Rough figures, taken from calculations and perturbed at random

Task: estimate the approximate DFT-HSE06 result for the complex formed by Zr substituting for Al and Y substituting for Al in α-Al2O3 (remark: some electrons of Y_Al–Zr_Al(-2) may be the host's own).
Answer: pairing energy (Y_Al[0] + Zr_Al[1-] + e⁻ -> (Y_Al–Zr_Al)[2-], energy cost of separating the pair) 0.91 eV

Q: What does approximate DFT-HSE06 give for the complex formed by O substituting for As and N substituting for As in cubic GaAs?
A: The pairing energy (N_As[0] + O_As[1+] -> (N_As–O_As)[1+], energy cost of separating the pair) is 0.45 eV.

Q: What does approximate DFT-HSE06 give for the complex formed by Ta substituting for Hf and Si substituting for Hf in orthorhombic HfO2 in #29?
A: The pairing energy (Si_Hf[1-] + Ta_Hf[0] -> (Si_Hf–Ta_Hf)[1-], energy cost of separating the pair) is 0.21 eV.

Q: What does approximate DFT-HSE06 give for the complex formed by N substituting for O and La substituting for Zr in monoclinic ZrO2 (remark: the host may rearrange around La_Zr–N_O(+6); La_Zr–N_O(+6) may not be converged; the host may rearrange around La_Zr(+1))?
A: The pairing energy (La_Zr[1+] + N_O[5+] -> (La_Zr–N_O)[6+], energy cost of separating the pair) is 1.65 eV.